ML estimates for possibly hypothetical materials (not simulated directly).

Calculations on amorphous Si0.48Al0.45Ca0.07O1.7 with ML-r2SCAN+rVV10 (remark: a learned potential made the glass) yield an elastic modulus of 87 GPa.
With ML-HSE, we obtain for amorphous Ge0.5Se0.41As0.09 (remark: a learned potential made the glass) an estimated bandgap without tail states of 1.67 eV.